Machine-learning estimates, not calculations

zinc-blende GaP, S_P-Sn_Ga pair; ML-predicted HSE06; binding energy (positive if they attract) (Fermi level at the valence band's top): -0.58 eV